Properties predicted by machine learning:

Calculations on Ir(111)/LiF(001) with ML-r2SCAN+rVV10 with HSE06 band edges yield an E<sub>c</sub> − E<sub>F</sub> at the interface of 6.68 eV.

With ML-r2SCAN+rVV10 with HSE06 band edges, we obtain for V(110)/diamond-structured C(111) an E<sub>c</sub> − E<sub>F</sub> at the interface of 3.98 eV.

With ML-r2SCAN+rVV10 with HSE06 band edges, we obtain for Ni(001)/MgTiO<sub>3</sub>(0001) an E<sub>c</sub> − E<sub>F</sub> at the interface of 1.66 eV.

Calculations on Ga(010)/LiF(001) with ML-r2SCAN+rVV10 with HSE06 band edges yield an E<sub>c</sub> − E<sub>F</sub> at the interface of 6.44 eV.

Calculations on Ru(0001) on ZnGa2O4(001) (spinel structure) with ML-r2SCAN+rVV10 with HSE06 band edges yield an E<sub>c</sub> − E<sub>F</sub> at the interface of 1.16 eV.

Calculations on Os(0001)/KMgF<sub>3</sub>(110) with ML-r2SCAN+rVV10 with HSE06 band edges yield an E<sub>c</sub> − E<sub>F</sub> at the interface of 3.74 eV.

Calculations on Mo(110) on NaCl(001) (rock salt structure) with ML-r2SCAN+rVV10 with HSE06 band edges yield an E<sub>c</sub> − E<sub>F</sub> at the interface of 2.16 eV.

Calculations on CuAu(101)/CaTiO<sub>3</sub>(001) with ML-r2SCAN+rVV10 with HSE06 band edges yield an E<sub>c</sub> − E<sub>F</sub> at the interface of 0.49 eV.

With ML-r2SCAN+rVV10 with HSE06 band edges, we obtain for Ce(111)/LaInO<sub>3</sub>(100) an E<sub>c</sub> − E<sub>F</sub> at the interface of 0.58 eV.

Calculations on Tl(0001) on Nb2O5(110) (B-type pentoxide structure) with ML-r2SCAN+rVV10 with HSE06 band edges yield an E<sub>c</sub> − E<sub>F</sub> at the interface of 0.93 eV.

Calculations on Pt(111)/AlPO<sub>4</sub>(10−12) with ML-r2SCAN+rVV10 with HSE06 band edges yield an E<sub>c</sub> − E<sub>F</sub> at the interface of 3.72 eV.

With ML-r2SCAN+rVV10 with HSE06 band edges, we obtain for Au(111) on ZnF2(110) (rutile structure) an E<sub>c</sub> − E<sub>F</sub> at the interface of 1.50 eV.